Values estimated by a neural network for materials that may not exist.

Formula & Space group & Method & Drude plasma energy ħΩ_p [eV] \\
\hline
Ba6RhAu11 & Immm & ML-r2SCAN meta-GGA & 2.79 \\
Hf5Mo4Pd & P4/mmm & ML-r2SCAN meta-GGA & 5.26 \\
Mg3Nb2Ga3Ni2Sn8 & Cm & ML-r2SCAN meta-GGA & 2.72 \\
Mg3CrGa & C2/m & ML-r2SCAN meta-GGA & 3.35 \\